# Approximate values from a learned model for real and hypothetical materials (not first-principles results)

Compound, Space group, Case, Theory, Remark, Result
NaPuSn2Br8, P3m1, (10-13) surface, ML-r2SCAN+rVV10, -, surface energy 0.19 J/m2
As₁₉Ge₉In₆Te₆₆ glass, -, -, ML-r2SCAN+rVV10, a learned potential made the glass, density 5.48 g/cm³
Er₂ReGe₂C₂, Imm2, -, "ML-r2SCAN, quasi-harmonic to first order", -, mean linear thermal expansion at 300 K by r2SCAN 7.4 10⁻⁶/K
AgAlS₂O₈, P4/ncc, -, ML-r²SCAN, -, mean electron mass 0.58 m_e
Sr₃EuRhO₆, R3̄c, "neutral O vacancy defect, O-rich chemical potentials", ML-HSE06, -, defect formation energy 3.90 eV
Tl₄AgNb₃O₁₄, R3̄m, -, ML-r²SCAN, -, bulk modulus 151 GPa
LaZr₂Ba, Cmcm, -, "ML-r2SCAN, quasi-harmonic to first order", -, mean linear thermal expansion at 300 K by r2SCAN 12.4 10⁻⁶/K
"SiYOxNy glass (Si:Y = 58:42, O:N = 71:29)", -, -, ML-r²SCAN, a learned potential made the glass, predicted gap with tail states 3.62 eV
Co₁₇Si₄NiPd, Pmmm, -, ML-r²SCAN, -, shear modulus 86 GPa
Y₃Ga₁₀Te₁₆, Pmmm, -, ML-r2SCAN+rVV10, -, predicted band gap 0.00 eV
Sc2ZrMgN, P1, -, ML-r²SCAN, -, shear modulus 58 GPa
crystalline MoWC2 on amorphous Al2O3, -, -, ML-r²SCAN, a learned potential made the glass; this method failed a lab check, effective work function 4.19 eV
amorphous Zn54Sb23W12Ge11 oxide, -, -, ML-r²SCAN, a learned potential made the glass, static dielectric constant 13.4
Nb3Cu2Bi2, I4/mmm, -, ML-HSE06, -, predicted band gap 0.00 eV
Pr4ZnO7, C2/m, "neutral O vacancy, O-rich", ML-r²SCAN, -, defect formation energy 4.54 eV
Ca₅ScAg₄, P4/mmm, -, ML-r²SCAN, -, energy of formation -0.18 eV/atom
B₀.₆₃Ge₀.₂₉Hf₀.₀₈O₁.₆₈₅ glass, -, -, ML-r2SCAN+rVV10, a learned potential made the glass, formation energy -2.36 eV/atom
ScIn2Te2Se2, R-3m, -, ML-HSE06, -, predicted band gap 0.87 eV
Ga₄Se₃S, P6₃/mmc, -, ML-HSE06, -, predicted band gap 1.92 eV
Ho₃BiPd₈S₁₆Cl₈F₄, P3m1, -, ML-r²SCAN, -, bulk modulus 31.3 GPa
Li₃Sr₃Ni, Imm2, -, ML-r²SCAN, -, predicted band gap 0.00 eV
ZnGa₂SiAs₄, I4̄, -, ML-r²SCAN, -, shear modulus 47.7 GPa
IrO(PO₄), C2/c, -, ML-r²SCAN, -, energy of formation -1.47 eV/atom
Bi2Si2O7, C2/m, "(11-1) surface, from the bulk band edges", ML-HSE06, -, ionization energy 6.56 eV
Ag6GeO4(SO4), I41/amd, Ga on Ge's site, "an ML model of the study of a defect (r2SCAN, against HSE06's band edges)", further charges may be stable, "defect's formation energy in mid-gap, under the growth that favours it 1.12 eV"
KRh(SO₄)₂, C2/m, -, ML-r²SCAN, -, predicted band gap 1.85 eV
a-HfSiO₄ with a RhZr metal gate, -, -, ML-r²SCAN, a learned potential made the glass; this method failed a lab check, effective work function 4.01 eV
AlSb₀.₃₇₅P₀.₆₂₅/In₀.₁₂₅Al₀.₈₇₅As₀.₆₈₇₅P₀.₃₁₂₅ heterojunction grown on Ge(110), -, -, ML-HSE06 with spin–orbit coupling, this method failed a lab check, electron barrier from the first layer into the second 0.16 eV
Ni₃Ga₂Ge, P6̄2m, -, ML-r²SCAN, -, shear modulus 72 GPa
NaEuGeO₄, Pnma, -, ML-r2SCAN+U, -, energy of formation -2.47 eV/atom
CdSbS2Cl, Pnma, -, ML-r²SCAN, -, static permittivity 34.4
cubic Mo₃Si(100)/tetragonal PtS(101) contact, -, -, ML-r2SCAN+rVV10 with HSE06 band edges, this method failed a lab check, electron barrier 0.81 eV